# Estimates from a network trained on simulations for known or invented materials (not simulated directly)

Crystal	Symmetry	Case	Functional	Remark	(−/0) acceptor level above the valence band [eV]
CaAl2O4	P21/c	Co on Al's site	ML-HSE06	further charges may be stable	3.17
triclinic Na₂Y₄Ag₄Se₇S₆	P1̄	vacancy on the Se sublattice	ML-HSE06	further charges may be stable	1.24
trigonal Zn₄MnSe₅	P3m1	Se-on-Mn antisite defect	ML-r2SCAN+rVV10 with HSE06 band edges	further charges may be stable	1.66
monoclinic LuTaO₄	C2/c	N at the O position	ML-HSE06	further charges may be stable	1.91
orthorhombic KTl₂NbO₄	Pmn2₁	Sn at the Tl position	ML-HSE06	further charges may be stable	2.65
orthorhombic Fe₂P₃O₁₀Cl	Pmn2₁	Mg at the Fe position	ML-HSE06	further charges may be stable	0.95
orthorhombic YSbO₄	Cmcm	C at the Sb position	ML-r2SCAN with HSE06 band edges	further charges may be stable	1.79
orthorhombic Zn₂SnSiAs₄	Pmn2₁	vacancy on the Si sublattice	ML-r2SCAN with HSE06 band edges	further charges may be stable	0.89
hexagonal Ni₃GeO₅	P6̄	Fe at the Ge position	ML-r2SCAN with HSE06 band edges	further charges may be stable	1.50
cubic BaSe	Fm3̄m	F at the Se position	ML-HSE06	further charges may be stable	3.14
tetragonal As₂O₅	P4₁2₁2	Ge at the As position	ML-r2SCAN with HSE06 band edges	further charges may be stable	1.41
tetragonal Be₃MnSe₄	I4̄2m	N at the Se position	ML-r2SCAN with HSE06 band edges	further charges may be stable	0.24
monoclinic RuInS	P2₁/c	vacancy on the Ru sublattice	ML-r2SCAN with HSE06 band edges	further charges may be stable	0.43
Y2Si2O7	C2/m	Ti on Y's site	ML-r2SCAN with HSE06 band edges	further charges may be stable	5.74
tetragonal SrO	P4/nmm	As at the O position	ML-r2SCAN with HSE06 band edges	further charges may be stable	2.66
Na3Tm2InSe6	C2/m	Mg on Tm's site	ML-r2SCAN+rVV10 with HSE06 band edges	further charges may be stable; 4f levels left out	0.31